All results below come from a machine-learned surrogate that estimates what the named method would give; none is a calculation or measurement. Some random noise has been added.

The value we adopt for the surrogate r2SCAN energy of segregation (dopant at the optimal interface site minus dopant in the semiconductor) of Cl at an interstitial site at an interface site in the amorphous Zr$_{0.9}$Al$_{0.1}$O$_{1.95}$/Si(001) stack (remark: an idealized interface; a learned potential made the glass) is -5.1 eV.
Method: surrogate r2SCAN; property: best-site segregation energy (interface minus semiconductor interior); structure: Al occupying one Ge site at the Ge(111) face beneath a layer of PtSi (remark: an idealized interface); value: -1.18 eV.
With exchange and correlation described by surrogate r2SCAN, the interface segregation energy (referenced to the dopant inside the semiconductor, negative if the best interface site attracts it) for the Be_Si substitutional defect at the LaZn/Si(001) interface (remark: an idealized interface) is -2.1 eV.
Entry for an interface between CoSi$_2$ and Si(110) containing the Ni_i defect (remark: an idealized interface): surrogate r2SCAN segregation energy (best interface site versus semiconductor bulk, negative values favour pile-up) = about -1.06 eV.
Estimated interface segregation energy (referenced to the dopant inside the semiconductor, negative if the best interface site attracts it) for the TiC (rock salt)/Si(111) heterointerface hosting a substitutional Sn atom (remark: an idealized interface) (surrogate r2SCAN): -0.5 eV.
